Estimates for ideal, clean interfaces

## Rh (111) bonded to TaC (001)
ML-estimated r2SCAN+rVV10 results
remark: this method has passed no lab check, and failed one on pairs that react
W_sep: 3.9 J m-2

## R-3m KNdTe2(0001) on R-3m KLaTe2(0001)
ML-estimated r2SCAN+rVV10 results
W_sep: 0.9 J m-2

## tetragonal ZrAl3 (101) on top of rhombohedral RbTbS2 (10-14)
ML-estimated r2SCAN+rVV10 results
remark: this method failed a lab check: work of separation
W_sep: 1.1 J m-2

## rhombohedral Ni3Se2 (10-11) on top of cubic InAs (110)
ML-estimated r2SCAN+rVV10 results
remark: this method failed a lab check: work of separation
W_sep: 0.8 J m-2

## rhombohedral Sb (0001) on top of rhombohedral KPrO2 (10-14)
ML-estimated r2SCAN+rVV10 results
remark: this method failed a lab check: work of separation
W_sep: 0.4 J m-2

## cubic SrTe (100) on top of cubic RuSi (100)
ML-estimated r2SCAN+rVV10 results
W_sep: 1.5 J m-2

## orthorhombic Ni3B (001) on top of orthorhombic AlGaN2 (010) [wurtzite (10-10)]
ML-estimated r2SCAN+rVV10 results
remark: this method failed a lab check: work of separation
W_sep: 3.6 J m-2

## Pm-3m SrTiO3(110) on Pnma SrIn2O4(001)
ML-estimated r2SCAN+rVV10 results
W_sep: 1.6 J m-2

## cubic CoAl2O4 (100) on top of rhombohedral CuInO2 (11-20)
ML-estimated r2SCAN+rVV10 results
W_sep: 1.7 J m-2

## tetragonal V3S (110) on top of cubic Li3Sb (110)
ML-estimated r2SCAN+rVV10 results
remark: this method failed a lab check: work of separation
W_sep: 1.3 J m-2

## trigonal Ta2N (11-2-1) on top of orthorhombic Cu2SnTe3 (010)
ML-estimated r2SCAN+rVV10 results
W_sep: 2.2 J m-2

## tetragonal CrO2 (101) on top of cubic Co2MnAl (111)
ML-estimated r2SCAN+rVV10 results
W_sep: 3.6 J m-2